Formula; Theory; Remark; Work of separation W_sep [J m⁻²]
carbon(0001) (P6₃/mmc) on a titanium disulfide (0001) (P-3m1) substrate; ML-r2SCAN+rVV10; this method failed a lab check; 0.38
palladium diselenide (001) (Pbca) on a lithium phosphide (0001) (P6₃/mmc) substrate, lattice match 4; ML-r2SCAN+rVV10; this method failed a lab check; 0.60
P63/mmc MoS2(0001) on I-4 ZnIn2Te4(100); ML-r2SCAN+rVV10; this method failed a lab check; 0.14
Fm-3m LiF(100) on Fm-3m PoO2(111); ML-r2SCAN+rVV10; this method failed a lab check; 0.38
barium fluoride (110) (Fm-3m) on a Pd₃Sn(100) (Pm-3m) substrate; ML-r2SCAN+rVV10; this method failed a lab check; 0.64
yttrium phosphide (100) (Fm-3m) on a copper dialuminide (110) (I4/mcm) substrate, lattice match 4; ML-r2SCAN+rVV10; this method failed a lab check; 1.40
Cr₅B₃(001) (I4/mcm) on a Bi₂Te₂S(0001) (R-3m) substrate; ML-r2SCAN+rVV10; this method failed a lab check; 2.52
P-3m1 BaMg2Sb2(0001) on P21/c Pb2O3(10-1); ML-r2SCAN+rVV10; this method failed a lab check; 1.77
mercuric oxide (10-10) (P6₃mc) [4H polytype] on a HZO(001) (P-1) [baddeleyite (001)] substrate; ML-r2SCAN+rVV10; this method failed a lab check; 1.28
nickel disilicide (110) (Fm-3m) on a MgB₉N(0001) (R-3m) substrate; ML-r2SCAN+rVV10; this method failed a lab check; 2.67
lithium fluoride (100) (Fm-3m) on a magnesium oxide (100) (Fm-3m) substrate; ML-r2SCAN+rVV10; this method failed a lab check; 0.70
LaRu₂(111) (Fd-3m) on a copper aluminum disulfide (101) (I-42d) substrate; ML-r2SCAN+rVV10; this method failed a lab check; 1.90